Estimates for ideal, clean interfaces

{"formula": "Im-3m W(100) on Cmcm TaB(001)", "xc": "surrogate r²SCAN+rVV10", "work of interfacial separation [J m-2]": 6.1}
{"formula": "R-3m GeSb2Te4(0001) on P63/m Si3N4(10-10)", "xc": "surrogate r²SCAN+rVV10", "work of interfacial separation [J m-2]": 0.7}
{"formula": "Pm-3m TbHg(100)/I-4 Cu2ZnSnS4(100) interface", "xc": "surrogate r²SCAN+rVV10", "remark": "this method failed a lab check: work of separation", "work of interfacial separation [J m-2]": 3.4}
{"formula": "Pm-3m ThRh3(110)/P4_2/mnm MnO2(110) interface", "xc": "surrogate r²SCAN+rVV10", "remark": "this method failed a lab check: work of separation", "work of interfacial separation [J m-2]": 2.9}
{"formula": "Fm-3m Li2Te(111)/R-3m RbTbS2(10-14) interface", "xc": "surrogate r²SCAN+rVV10", "work of interfacial separation [J m-2]": 0.5}
{"formula": "Cmcm SrSn(001)/P2_1/c La2SiO5(010) interface", "xc": "surrogate r²SCAN+rVV10", "remark": "this method failed a lab check: work of separation", "work of interfacial separation [J m-2]": 0.8}
{"formula": "P2_1/m ZrTe3(001)/Pnnm CaCl2(010) interface", "xc": "surrogate r²SCAN+rVV10", "remark": "this method failed a lab check: work of separation", "work of interfacial separation [J m-2]": 0.3}
{"formula": "Pm-3m HfRu(111) on I-42d CaGeN2(001)", "xc": "surrogate r²SCAN+rVV10", "remark": "this method failed a lab check: work of separation", "work of interfacial separation [J m-2]": 3.6}